# Neural-network predictions for known or invented materials

When a (10-10) slab of Li2Cu3Ga in R-3m, no. 166 is calculated with ML-DFT (r2SCAN), the work function is 3.3 eV. When a (14-50) slab of Ti11VTc7Os4 in R-3, no. 148 is calculated with ML-DFT (r2SCAN), the work function is 4.5 eV. We ran ML-DFT (r2SCAN) on a (1 1 -1) slab of Zr2PdGe2 in C2/m, no. 12 and found that its work function is 3.7 eV. When a (1 0 1) slab of AgPd3 in I4/mmm, no. 139 is calculated with ML-DFT (r2SCAN), the work function is 4.8 eV.